## Hf (P6_3/mmc, No. 194), isolated Al solute atom
ML-r2SCAN results
E_sol relative to the pure solute element: -0.6 eV

## YIr2/InGaAs2(001) interface
ML-r²SCAN with HSE06 band edges results
remark: this method failed a lab check
Schottky barrier to the conduction band: -0.3 eV

## Ca-terminated CaTiO3(010) (orthorhombic perovskite type)/Zn(0001) interface
ML-r²SCAN+rVV10 with HSE06 band edges results
Schottky barrier to the conduction band: 0.9 eV

## Y2Ag2Zn3 (C2/m, No. 12)
ML-r2SCAN results
incompressibility: 80 GPa

## amorphous Ge83Te14La3 oxide
ML-r²SCAN+rVV10 results
remark: a learned potential made the glass
formation energy E_f: -1.7 eV per atom

## K2LaAlTe6 (P4/nbm, No. 125), calculated at 300 K
ML-r²SCAN+rVV10 results
lattice contribution to thermal conductivity in the isotopically pure limit: 0.9 W/mK

## VO2 (Pmma, No. 51), (101) facet
ML-r2SCAN results
ionization potential (IP): 5.6 eV

## Ba6Li3GaSi2Pt18 (R3m, No. 160)
ML-r2SCAN results
incompressibility: 110 GPa

## SrCa2Ga2N4 (Cm, No. 8)
ML-r²SCANh results
remark: without LO-TO splitting
highest-frequency Γ mode without LO–TO splitting: 692 1/cm

## C8H7LaO9 (P-1, No. 2), (011) facet, from the bulk band edges
ML-HSE06 results
ionization potential (IP): 7.4 eV

## Sr2AuO3 (Cmcm), (130) surface
an ML model of the study of adsorption in HSE06 (starting from r²SCAN's structures) results
HSE06-calculated fluorine adsorption energy ΔE_F: 0.1 eV

## Rh2TeO6 (P4_2/mnm, No. 136), (101) facet, from the bulk band edges
ML-r2SCAN results
ionization potential (IP): 5.7 eV